TlOsO4 (P2_1/c, No. 14)
functional: ML-HSE06
predicted E_gap: 0.98 eV

SrCd4Ga11Fe2Pd2 (P6/mmm, No. 191)
functional: ML-HSE06
predicted E_gap: 0.00 eV

Tl2Te (P31m, No. 157)
functional: ML-HSE06+D3
predicted E_gap: 0.60 eV

UMo9Se30 (P2/c)
functional: ML-HSE06
predicted E_gap: 0.75 eV

Cs3LaBr6 (C2/c, No. 15)
functional: ML-HSE06
predicted E_gap: 5.52 eV

LaRhH6 (P3, No. 143)
functional: ML-HSE06
predicted E_gap: 2.82 eV

Mg2ScN3 (Cmc2_1, No. 36)
functional: ML-HSE06
predicted E_gap: 2.78 eV

Ho(HF2)F2 (C2/c, No. 15)
functional: ML-HSE06
remark: 4f levels left out
predicted E_gap: 9.93 eV

AlNb2Te4 (Fd-3m, No. 227)
functional: ML-HSE06
predicted E_gap: 0.03 eV

Dy4Ho2Sn4Pb2O21 (P2_1, No. 4)
functional: ML-HSE06
remark: 4f levels left out
predicted E_gap: 3.37 eV

Cu2CdB2O6 (P2_1/c, No. 14)
functional: ML-HSE06
predicted E_gap: 3.86 eV

Li6CoCl8 (Fm-3m, No. 225)
functional: ML-HSE06
predicted E_gap: 4.34 eV